Surrogate-model predictions

formula  functional  remark  work of separation [J/m2]
P63/mmc Nb2GaC(0001) on I4/mcm Co2B(110)  ML-predicted r2SCAN+rVV10  -  5.24
orthorhombic SrNbO₃(101)/tetragonal BaTe₃(001)  ML-predicted r2SCAN+rVV10  this method failed a lab check: work of separation  1.43
Pnnm CuSe2(010) on I-4 Ni3P(100)  ML-predicted r2SCAN+rVV10  -  1.81
cubic GaSb(110)/fluorite CaF₂(110)  ML-predicted r2SCAN+rVV10  -  0.26